Machine-learning estimates, not calculations

[ML-estimated r2SCAN+rVV10] film of NbP(001) (I4_1md) on LaZn(110) (Pm-3m): work of separation = 3.13 J/m2
[ML-estimated r2SCAN+rVV10] Nb(110) on rock salt-structured VC(110) (remark: this method has passed no lab check, and failed one on pairs that react): work of separation = 5.35 J/m2
[ML-estimated r2SCAN+rVV10] film of BaSnO3(110) (Pm-3m) on Ba3W2O9(01-12) (R-3c): work of separation = 1.12 J/m2
[ML-estimated r2SCAN+rVV10] P4/mmm PdHg(101) on P-3m1 HfSe2(0001) (remark: this method failed a lab check: work of separation): work of separation = 0.54 J/m2
[ML-estimated r2SCAN+rVV10] film of Hf5Te4(100) (I4/m) on ZrRu(110) (Pm-3m): work of separation = 1.71 J/m2
[ML-estimated r2SCAN+rVV10] film of Pd(111) (Fm-3m) on Ni(100) (Fm-3m): work of separation = 4.41 J/m2
[ML-estimated r2SCAN+rVV10] film of Er(10-11) (P6_3/mmc) on MgAu(110) (Pm-3m): work of separation = 2.31 J/m2
[ML-estimated r2SCAN+rVV10] film of GaBO3(10-11) (R-3c) on SrCaGe(100) (Pnma): work of separation = 1.61 J/m2
[ML-estimated r2SCAN+rVV10] P4/mmm CoPt(101) on R-3m KBiS2(10-14) (remark: this method failed a lab check: work of separation): work of separation = 1.53 J/m2
[ML-estimated r2SCAN+rVV10] film of AuSn(0001) (P6_3/mmc) on La3TaO7(110) (Cmcm) (remark: this method failed a lab check: work of separation): work of separation = 0.99 J/m2
[ML-estimated r2SCAN+rVV10] film of IrO2(110) (P4_2/mnm) on BaSe(100) (Fm-3m) (remark: this method failed a lab check: work of separation): work of separation = 1.13 J/m2
[ML-estimated r2SCAN+rVV10] film of Sr2GeSe4(100) (Ama2) on AgGaTe2(110) (I-42d): work of separation = 0.42 J/m2
[ML-estimated r2SCAN+rVV10] I4/mcm Mo2B(101) on Fm-3m CaTe(100) (remark: this method failed a lab check: work of separation): work of separation = 1.41 J/m2
[ML-estimated r2SCAN+rVV10] film of TbAs(100) (Fm-3m) on ZnTe(100) (F-43m) (remark: this method failed a lab check: work of separation): work of separation = 0.86 J/m2
[ML-estimated r2SCAN+rVV10] film of CaSnO3(010) (Pnma) on BaMgF4(010) (Cmc2_1): work of separation = 0.78 J/m2
[ML-estimated r2SCAN+rVV10] P63/mmc AuSn(10-11) on R-3c TeO3(10-11) (remark: this method failed a lab check: work of separation): work of separation = 2.54 J/m2